Formula & Space group & System & Theory & Remark & Result \\
\hline
NaSiBO4 & P21/c & (001) surface & ML-r2SCAN & - & ionization potential 6.63 eV \\
monoclinic Ag$_2$FeInO$_4$ & P2/m & absolute temperature 300 K & ML-r2SCAN+U & - & κ$_L$ (isotopically pure) 14.5 W/(m K) \\
orthorhombic Ba$_3$Mg$_4$Ge$_4$ & Immm & - & ML-r2SCAN & - & shear modulus μ 34.2 GPa \\
orthorhombic Zn$_{12}$NiPd$_6$Pt$_2$ & Pmm2 & (013)-oriented surface & ML-RPBE & - & RPBE ΔE$_{ads}$(*H) -0.21 eV \\
monoclinic CaSbAsO$_6$ & P2$_1$ & - & ML-r2SCAN, quasi-harmonic to first order & - & α$_V$/3 at 300 K (r2SCAN) 6.5 ppm/K \\
TiPt7 & I4/mmm & (210) surface & ML-r2SCAN & - & γ$_{surf}$ 2.02 J/m² \\
rhombohedral Mn$_2$Al$_{15}$Fe$_{13}$O$_{40}$ & R3 & - & ML-r2SCAN+U & without LO-TO splitting & highest phonon wavenumber at q = 0 (without LO–TO splitting) 747 cm-1 \\
La5Rh2Au5 & C2/m & (101) surface & ML-r2SCAN & - & workfunction 3.07 eV \\
Pt(001)/Mg$_2$SiO$_4$(100) stack & - & - & ML-r2SCAN+rVV10 with HSE06 band edges & - & Schottky barrier Φ$_n$ 4.13 eV \\
Fe$_{0.66}$B$_{0.09}$P$_{0.25}$ metallic glass & - & - & ML-r2SCAN & a learned potential made the glass & formation energy -0.12 eV/atom \\
Mg12Sc3Mn2Si2 & Pmma & - & ML-r2SCAN & - & shear modulus μ 34.9 GPa \\
K(110)/polar orthorhombic hafnia-type ZrO$_2$(210) stack & - & - & ML-r2SCAN+rVV10 & this method failed a lab check & W$_{sep}$ 0.69 J/m² \\
HgSrO2 & C2/m & - & ML-HSE06+D3 & - & predicted VBM–CBM gap 3.77 eV \\
a-Hf$_{0.91}$Mg$_{0.06}$La$_{0.03}$O$_{1.925}$ & - & - & ML-r2SCAN+rVV10 & a learned potential made the glass & formation energy -3.70 eV/atom \\
hexagonal YCo$_6$Si$_6$ & P6/mmm & - & ML-r2SCAN & - & enthalpy of formation -0.43 eV/atom \\
tetragonal HgZn$_3$Ca$_4$Te$_8$ & P$\bar{4}$ & - & ML-HSE06 & - & predicted VBM–CBM gap 2.23 eV \\
cubic BaSr$_7$Ga$_4$V$_4$O$_{24}$ & P$\bar{4}$3m & - & ML-PBE0 & without LO-TO splitting & highest phonon wavenumber at q = 0 (without LO–TO splitting) 862 cm-1 \\
monoclinic Hg$_3$Fe$_2$O$_6$ & P2$_1$/c & - & ML-r2SCAN & - & optical dielectric constant calculated with r2SCAN 6.15 \\
tetragonal SrPd$_2$S$_3$ & P4$_1$2$_1$2 & - & ML-HSE06 with spin-orbit coupling where it matters, averaged at 300 K, over all directions & - & HSE06 mean hole effective mass m$_h$* 1.52 mₑ \\
Ta2Se on 4H-SiC(0001) & - & - & ML-r2SCAN & - & interfacial energy 1.31 J/m² \\
NbRh$_3$/InAlP$_2$(110) stack & - & - & ML-r2SCAN & - & interfacial energy 0.20 J/m² \\
amorphous Ge2O3 on monolayer MoSe2 & - & - & ML-r2SCAN with hybrid band edges & a learned potential made the glass; this method failed a lab check & conduction band discontinuity ΔE$_c$ (positive if higher in Ge$_2$O$_3$) 0.50 eV \\
a-Ge$_{0.08}$Si$_{0.2}$Sb$_{0.05}$Te$_{0.67}$ & - & - & ML-r2SCAN+rVV10 & a learned potential made the glass & formation energy 0.04 eV/atom \\
In$_{0.25}$Ga$_{0.75}$As$_{0.75}$Sb$_{0.25}$/In$_x$Ga$_{1-x}$P (x = 0.625), (001) orientation, at the in-plane lattice constant of CdTe & - & - & ML-HSE06 with spin–orbit coupling & this method failed a lab check & valence band discontinuity ΔE$_v$ (positive if higher in In$_{0.25}$Ga$_{0.75}$As$_{0.75}$Sb$_{0.25}$) 0.40 eV \\